PtCo4Cu2 (space group C2/m); ML-r2SCAN meta-GGA; bulk modulus: 198 GPa